Estimates, from a fitted model

# ML-estimated shear modulus [GPa]; ML-estimated highest zone-center phonon frequency [cm⁻¹]; ML-estimated total thermal conductivity [W m⁻¹ K⁻¹]; ML-estimated Debye temperature [K]; ML-estimated formation enthalpy [eV/atom]
BaLi₂CuP₂O₈, 34.3 1215 2.4 423 -2.57
AlY₃N₂, 78 494 16 470 -1.44
As0.02Ti0.98, 48.2 237 19 408 -0.08
In0.95Al0.05HO2, 53 1935 4.3 443 -1.64
Fe1.64Ru0.36P, 95 449 4.5 474 -0.49
RhNb₂C, 97 629 17 392 -0.54
Al₀.₈Co₆.₃₂Ce₀.₀₈₈W₀.₇₉₂, 89 328 17 421 -0.09
Ti₇O₈, 100 568 5.8 644 -2.88
Se6C, 7.4 1055 1.2 145 0.19
Ni₂InEr₂Sb, 46.0 229 15 261 -0.70
SCr2O4, 53 922 4.3 485 -1.92
SrRh2In2O7, 66 665 2.6 400 -1.76